Machine-learning estimates, not calculations

[ML-estimated r2SCAN+rVV10] Ca₃Ti₂O₇(100) deposited on LaN(100): ideal work of separation (W_sep) = 1.94 J m⁻²
[ML-estimated r2SCAN+rVV10] PrCd(100) deposited on AlNbO₄(20-1) (remark: this method failed a lab check: work of separation): ideal work of separation (W_sep) = 1.86 J m⁻²
[ML-estimated r2SCAN+rVV10] VRh₃(100) deposited on BaO(100) (remark: this method failed a lab check: work of separation): ideal work of separation (W_sep) = 2.12 J m⁻²
[ML-estimated r2SCAN+rVV10] WC(10-10) deposited on YCuO₂(11-20) (remark: this method failed a lab check: work of separation): ideal work of separation (W_sep) = 1.47 J m⁻²
[ML-estimated r2SCAN+rVV10] MgMoN₂(0001) deposited on ZnV₂O₆(10-1): ideal work of separation (W_sep) = 2.36 J m⁻²
[ML-estimated r2SCAN+rVV10] R-3c Ni3C(11-23) on P42/nmc HfO2(001) (remark: this method failed a lab check: work of separation): ideal work of separation (W_sep) = 1.53 J m⁻²
[ML-estimated r2SCAN+rVV10] Fm-3m NdTe(100) on R-3m SnSb2Te4(0001) (remark: this method failed a lab check: work of separation): ideal work of separation (W_sep) = 0.63 J m⁻²
[ML-estimated r2SCAN+rVV10] ScSi(010) deposited on CaAgP(10-10) (remark: this method failed a lab check: work of separation): ideal work of separation (W_sep) = 1.92 J m⁻²
[ML-estimated r2SCAN+rVV10] MgB₂(0001) deposited on Co₂MnSi(111): ideal work of separation (W_sep) = 4.87 J m⁻²
[ML-estimated r2SCAN+rVV10] F-43m ZnSe(100) on P-43m Cu3NbSe4(100): ideal work of separation (W_sep) = 0.9 J m⁻²
[ML-estimated r2SCAN+rVV10] P-3m1 ZrS2(0001) on Cmcm DyCl3(001): ideal work of separation (W_sep) = 0.08 J m⁻²
[ML-estimated r2SCAN+rVV10] NbPd₃(001) deposited on VTc(110): ideal work of separation (W_sep) = 5.05 J m⁻²
[ML-estimated r2SCAN+rVV10] Im-3m W(110) on Ccce AuSn4(010): ideal work of separation (W_sep) = 2.76 J m⁻²
[ML-estimated r2SCAN+rVV10] Pnnm In4Se3(010) on F-43m TiPtGe(100): ideal work of separation (W_sep) = 1 J m⁻²
[ML-estimated r2SCAN+rVV10] CaZnF₄(101) deposited on PbTi₃O₇(001): ideal work of separation (W_sep) = 0.88 J m⁻²
[ML-estimated r2SCAN+rVV10] Pd₂Si(0001) deposited on Co₂AlSi₂(0001): ideal work of separation (W_sep) = 3.18 J m⁻²